Formula & Space group & Theory & Predicted band gap [eV] \\
\hline
Ba2SrCa3 & Cmmm & ML-r²SCAN & 0.0 \\
Ni₁₅Zn₆Sc₄ & P3 & ML-r²SCAN & 0.0 \\